Output of a DFT surrogate for real and hypothetical materials:

compound & space group & system & functional & remark & result \\
\hline
Rh impurity in Ta at T = 500 K & - & - & ML-r2SCAN meta-GGA & - & intergranular segregation free energy -0.61 eV \\
Hg0.5Zn0.5S/GaAs0.1875P0.375Sb0.4375 on Ge(110) & - & - & ML-HSE06 + SOC & this method failed a lab check & conduction band offset ΔE$_{c}$ (positive if lower in Hg$_{0.5}$Zn$_{0.5}$S) 0.86 eV \\
a-Si$_{0.8}$Y$_{0.2}$O$_{1.9}$ on Si & - & - & ML-r²SCAN with hybrid band edges & a learned potential made the glass; this method failed a lab check & CBO (barrier for electrons) 2.60 eV \\
amorphous HfO$_{2}$-TiO$_{2}$-Nb$_{2}$O$_{5}$-La$_{2}$O$_{3}$ (33.9 mol% TiO$_{2}$, 9 mol% Nb$_{2}$O$_{5}$ and 4 mol% La$_{2}$O$_{3}$, balance HfO$_{2}$) & - & - & ML-r2SCAN meta-GGA & a learned potential made the glass & ε(0) 22.7 \\
LaCoGe & P6$_{3}$/mmc & (10$\bar{1}$1) surface plane & ML-r2SCAN meta-GGA & - & surface energy 1.07 J/m^2 \\
Ti(0001)/LaB$_{6}$(111) stack & - & - & ML-r²SCAN+rVV10 & this method failed a lab check & interfacial work of separation 3.61 J/m^2 \\
PbSn$_{0.5}$Ti$_{0.5}$O$_{3}$/LaScO$_{3}$ heterostructure on BaSnO$_{3}$(001) & - & - & an ML model of a dielectric-dependent hybrid + SOC & this method failed a lab check & valence band offset ΔE$_{v}$ (positive if lower in LaScO$_{3}$) 0.74 eV \\
amorphous Ge30Ag6S64 & - & - & ML-r²SCAN+rVV10 & a learned potential made the glass & tensile modulus 21.8 GPa \\
Pnma YCuS2(100) on P63mc GaN(11-20) & - & - & ML-r²SCAN+rVV10 with HSE06 band edges & - & valence band offset ΔE$_{v}$ (positive if lower in GaN) 1.01 eV \\
Cr impurity in Cu at T = 400 K & - & - & ML-r2SCAN meta-GGA & - & intergranular segregation free energy -0.32 eV \\
Dy$_{3}$GaSe$_{2}$ & Immm & (110) surface plane & ML-r²SCAN+rVV10 & - & workfunction 3.31 eV \\
Rh$_{2}$Si$_{3}$Se$_{3}$ & R$\bar{3}$ & - & ML-evGW0 & - & estimated E$_{gap}$ 1.37 eV \\
AuGeAs & C2 & selenium incorporated on the arsenic sublattice & ML-HSE06 hybrid DFT & further charges may be stable & (+/0) donor level above the valence band 0.42 eV \\
ZrAs$_{2}$S$_{2}$ & R$\bar{3}$m & - & ML-r²SCAN+rVV10 & - & ΔE$_{f}$ -1.00 eV atom⁻¹ \\
AgC12As4I12Br31 & P1 & - & ML-HSE06+D3 & - & estimated E$_{gap}$ 2.40 eV \\
cubic CaO(100) covered by monoclinic LiTa$_{3}$O$_{8}$(010) & - & - & ML-r²SCAN+rVV10 with HSE06 band edges & - & valence band offset ΔE$_{v}$ (positive if lower in CaO) -1.41 eV \\